compound  space group  theory  predicted band gap [eV]
cubic Ge27S26Br  #216  ML-HSEsol  0.0
monoclinic C8H12CdN6S4  #14  ML-HSE06  4.8
monoclinic Sr3Si4Sn2N4O9  #8  ML-HSE06  4.1
monoclinic scandium tellurite  #14  ML-HSE06  4.8
cubic PbCu14HfBa2O12  #225  ML-HSE06  2.4
monoclinic bismuth telluride  #11  ML-HSE06  0.9
monoclinic Li2NaSbF  #4  ML-HSE06  0.8
monoclinic W2CoNaO8  #13  ML-HSE06  3.7